Surrogate-model predictions for materials that may not exist.

MoPt6In in P4/mmm
functional: ML-r2SCAN
d ln μ/d ln V of the magnetic moment μ: 1.33

KCo(SO4)2 in P-1
functional: ML-r²SCAN+U
d ln μ/d ln V of the magnetic moment μ: -0.03

CuNa3Se2 in R-3c
functional: ML-r2SCAN
d ln μ/d ln V of the magnetic moment μ: 0.00

RhCu3Zn3La2 in I4/mmm
functional: ML-r2SCAN
d ln μ/d ln V of the magnetic moment μ: 2.09

Mn(TeO3)(O2) in P1
functional: ML-r²SCAN+U+rVV10
d ln μ/d ln V of the magnetic moment μ: 0.34

Ce3Na5O8 in R-3m
functional: ML-r²SCAN+U
d ln μ/d ln V of the magnetic moment μ: 0.14

Mn5Ga4 in I4/mmm
functional: ML-r2SCAN
d ln μ/d ln V of the magnetic moment μ: 0.76

MoPdNiSc2 in P-3m1
functional: ML-r2SCAN
d ln μ/d ln V of the magnetic moment μ: 5.53

In2CoS4 thiospinel
functional: ML-r2SCAN
d ln μ/d ln V of the magnetic moment μ: 0.17

Mn6IO10F in P3m1
functional: ML-r²SCAN+U
d ln μ/d ln V of the magnetic moment μ: 0.24

Sn2Cu2Co2La3Ca in P-3m1
functional: ML-r2SCAN
d ln μ/d ln V of the magnetic moment μ: 0.97

Ru2Ni2CrNb in P-1
functional: ML-r2SCAN
d ln μ/d ln V of the magnetic moment μ: 3.08